These calculated values have been blurred a little, so none is exact.

The approximate DFT (r2SCAN) number for the E(solute at interface) − E(solute in bulk Al0.25Ga0.75N) of substitutional Bi on the N site at the Al0.25Ga0.75N/GaN(0001) interface (0.95×10¹⁴/cm²) is about -0.44 eV.
The E(solute at interface) − E(solute in bulk Al0.25Ga0.75N) for In incorporated on Al or Ga sites at the Al0.25Ga0.75N/GaN(0001) heterojunction interface (2.85×10¹⁴/cm²), according to approximate hybrid DFT (HSE06), is about 0.1 eV.
The approximate DFT (r2SCAN) data give the E(solute at interface) − E(solute in bulk Si0.75Ge0.25) for an interstitial chlorine impurity at the film-substrate interface of Si0.75Ge0.25 on Si(001) (1.69×10¹⁴/cm²) (remark: the alloy is an ordered stand-in) as about -0.01 eV.
The approximate hybrid DFT (HSE06) prediction for the interfacial segregation energy (Si bulk reference) of B substituting for Si at the interface between GaP and the Si(001) substrate (1.69×10¹⁴/cm²) is about -0.3 eV.
Within approximate hybrid DFT (HSE06), the E(solute at interface) − E(solute in bulk Si0.25Ge0.75) for C_Ge or C_Si at the Ge/Si0.25Ge0.75(001) heterointerface (1.59×10¹⁴/cm²) (remark: the alloy is an ordered stand-in) comes to 0.0 eV.
Note that the approximate hybrid DFT (HSE06) interfacial segregation energy (Ge bulk reference) for Cl as an interstitial at the interface of GaAs on Ge(001) (1.55×10¹⁴ per cm²) (remark: another sort of site lies lower) is -0.18 eV.
For the E(solute at interface) − E(solute in bulk In0.5Al0.5P) for magnesium incorporated on aluminum, gallium or indium sites at the interface between In0.5Al0.5P and the In0.5Ga0.5P(001) substrate (1.55×10¹⁴/cm²), the approximate hybrid DFT (HSE06) value is about -0.1 eV.
In the case of substitutional N on the As site at the AlAs/GaAs(001) interface (1.56×10¹⁴/cm²), the E(solute at interface) − E(solute in bulk GaAs) from approximate DFT (r2SCAN) is about -1.23 eV.
[approximate DFT (r2SCAN)] The E(solute at interface) − E(solute in bulk GaAs) for substitutional Te on the As site at the AlAs/GaAs(001) interface (1.56×10¹⁴/cm²) is about -0.07 eV.
Going by approximate DFT (r2SCAN), the E(solute at interface) − E(solute in bulk In0.5Al0.5As) for interstitial Cl at the In0.5Al0.5As/InP(001) interface (1.43×10¹⁴/cm²) (remark: a nearly equal site gives another shift) should be 0.15 eV.
We report the approximate DFT (r2SCAN) interfacial segregation energy (Ge bulk reference) for N substituting for Ge at the interface between GaAs and the Ge(001) substrate (1.55×10¹⁴/cm²) as -0.35 eV.
Property: E(solute at interface) − E(solute in bulk InP); system: Sc in place of Al or In at the interface of In0.5Al0.5As on InP(001) (1.43×10¹⁴ per cm²); approximate hybrid DFT (HSE06) value: 0.0 eV.
Estimated interfacial segregation energy (Ge bulk reference) for an interstitial copper impurity at the film-substrate interface of GaAs on Ge(001) (1.55×10¹⁴/cm²) (remark: another sort of site lies lower) (approximate hybrid DFT (HSE06)): -0.10 eV.
Result for substitutional O on the As site at the In0.5Al0.5As/In0.5Ga0.5As(001) interface (1.44×10¹⁴/cm²), approximate DFT (r2SCAN) level, E(solute at interface) − E(solute in bulk In0.5Ga0.5As): -1.0 eV.
For the interfacial segregation energy (Si bulk reference) of Bi in place of Ge or Si at the interface of Si0.5Ge0.5 on Si(111) (0.65×10¹⁴ per cm²) (remark: the alloy is an ordered stand-in), approximate DFT (r2SCAN) yields about 0.02 eV.
The approximate DFT (r2SCAN) value of the E(solute at interface) − E(solute in bulk Si0.5Ge0.5) for an interstitial oxygen impurity at the film-substrate interface of Si0.5Ge0.5 on Ge(001) (0.78×10¹⁴/cm²) (remark: the alloy is an ordered stand-in) is about 0.05 eV.
